Machine-learning estimates, not calculations

{"compound": "Re (10-10) (P6_3/mmc) with a TiSe (10-10) (P6_3/mmc) overlayer", "method": "estimated r2SCAN+rVV10", "separation work [J/m²]": 3.12}
{"compound": "Pd4Se (110) (P-42_1c) with a PtCoO2 (0001) (R-3m) overlayer", "method": "estimated r2SCAN+rVV10", "separation work [J/m²]": 4.56}
{"compound": "NbP (101) (I4_1md) with a La (0001) (P6_3/mmc) overlayer", "method": "estimated r2SCAN+rVV10", "separation work [J/m²]": 3.39}
{"compound": "Si (110) (Fd-3m) with a CoSi2 (110) (Fm-3m) overlayer", "method": "estimated r2SCAN+rVV10", "remark": "this method failed a lab check: work of separation", "separation work [J/m²]": 3.15}